amorphous In-Sn-Hf-O (cation ratio In:Sn:Hf = 71:17:12) | ML-r2SCAN with HSE06's shift (remark: a learned potential made the glass; this method failed a lab check) | RI at 633 nm: 2.101
amorphous ITZO (In:Sn:Zn = 60:31:9) | ML-r2SCAN with HSE06's shift (remark: a learned potential made the glass; this method failed a lab check) | RI at 633 nm: 2.120
amorphous Zn-Ge-W-In-O (cation ratio Zn:Ge:W:In = 34:29:23:14) | ML-r2SCAN with HSE06's shift (remark: a learned potential made the glass; this method failed a lab check) | RI at 633 nm: 1.906
amorphous Zr85Al15 oxynitride with 28% N | ML-r2SCAN with HSE06's shift (remark: a learned potential made the glass; this method failed a lab check) | RI at 633 nm: 2.369
amorphous Au87Sc13 oxide | ML-r2SCAN with HSE06's shift (remark: a learned potential made the glass; this method failed a lab check) | RI at 633 nm: 2.253
amorphous Al-Si-Nb-O (cation ratio Al:Si:Nb = 62:27:11) | ML-r2SCAN with HSE06's shift (remark: a learned potential made the glass; this method failed a lab check) | RI at 633 nm: 1.692
amorphous Ti53Ge21Hf22As4 oxide | ML-r2SCAN with HSE06's shift (remark: a learned potential made the glass; this method failed a lab check) | RI at 633 nm: 2.145
amorphous Al-B-Ta-K-O (cation ratio Al:B:Ta:K = 55:20:14:11) | ML-r2SCAN with HSE06's shift (remark: a learned potential made the glass; this method failed a lab check) | RI at 633 nm: 1.658